Neural-network predictions for materials that may not exist (not simulated directly):

crystal	space group	theory	result
Pb$_2$O$_3$	R-3c	ML-r²SCAN + spin-orbit coupling	valence-band spin-splitting strength α$_v$ 0.0000 eV Å
Si$_2$Nb$_2$O$_9$	Pbcn	ML-r²SCAN shifted to the HSE06 gap	photon energy hν at the 10 per micron onset of direct absorption 5.08 eV